## (CaO)$_{0.83}$(Al$_{2}$O$_{3}$)$_{0.146}$(B$_{2}$O$_{3}$)$_{0.023}$ glass
ML-r2SCAN+rVV10 results
remark: a learned potential made the glass
Young's modulus: 78 GPa

## R-3m RbSmSe2(10-11) on R-3m B6P(01-12)
ML-r2SCAN+rVV10 with HSE06 band edges results
remark: 4f levels left out
hole barrier from RbSmSe$_{2}$ into B$_{6}$P: 0.12 eV

## Ag3SbTe3 (R3c)
ML-r2SCAN+rVV10 results
heat of formation: -0.04 eV/atom

## In$_{0.25}$Ga$_{0.75}$As/In$_{0.0625}$Al$_{0.9375}$As heterojunction, coherently strained to (110)-oriented GaAs$_{0.8125}$P$_{0.1875}$
ML-HSE06 with spin–orbit coupling results
remark: this method failed a lab check
hole barrier from In$_{0.25}$Ga$_{0.75}$As into In$_{0.0625}$Al$_{0.9375}$As: 0.62 eV

## Cmc21 Sr2Nb2O7(010) on F-43m SiGe(110)
ML-r2SCAN+rVV10 with HSE06 band edges results
hole barrier from Sr$_{2}$Nb$_{2}$O$_{7}$ into SiGe: -3.84 eV

## glassy Ni$_{58}$Co$_{19}$P$_{23}$ (at.%)
ML-r2SCAN meta-GGA results
remark: a learned potential made the glass
energy of formation from the elements: -0.25 eV/atom

## GaAmTeO$_{6}$ (P$\bar{4}$m2, tetragonal)
ML-HSE06 hybrid DFT results
estimated VBM–CBM gap: 2.78 eV

## WOs$_{3}$(10$\bar{1}$2) surface (P6$_{3}$/mmc, hexagonal)
an ML model of the study of adsorption in HSE06 (starting from r2SCAN's structures) results
hybrid-DFT (HSE06) adsorption energy for *H: -0.86 eV

## monolayer Bi2Se3 on Pb(111)
ML-r2SCAN+rVV10 results
unrelaxed work of separation W$_{sep}$: 0.45 J/m2

## (SiO$_{2}$)$_{0.947}$(Nb$_{2}$O$_{5}$)$_{0.053}$ glass
an ML model of a learned potential results
dens.: 2.37 g/cm^3

## CsMnP$_{2}$S$_{7}$(001) surface (C2, monoclinic)
ML-r2SCAN+rVV10 results
ionization potential (IP): 4.67 eV

## largely disordered CrHf on a-Al$_{2}$O$_{3}$
ML-r2SCAN meta-GGA results
remark: a learned potential made the glass; this method failed a lab check
eWF: 3.53 eV

## Mg3Ga12Cu6Sn3Se2O12 (R3m), interstitial Mg
an ML model of the study of a defect (r2SCAN+rVV10, against HSE06's band edges) results
remark: further charges may be stable
formation energy of the defect with the Fermi level at mid-gap, under growth conditions that favour it: 3.17 eV

## Cr$_{6}$OTa (R32, rhombohedral)
ML-r2SCAN meta-GGA results
modulus of rigidity: 96 GPa

## Al0.4375Ga0.5625Sb/In0.5Al0.5As on GaSb(001)
ML-HSE06 with spin–orbit coupling results
remark: this method failed a lab check
hole barrier from Al$_{0.4375}$Ga$_{0.5625}$Sb into In$_{0.5}$Al$_{0.5}$As: 0.52 eV

## alpha-Cr, single manganese impurity atom
ML-r2SCAN meta-GGA results
enthalpy of dissolution of the solute from its elemental form: 0.26 eV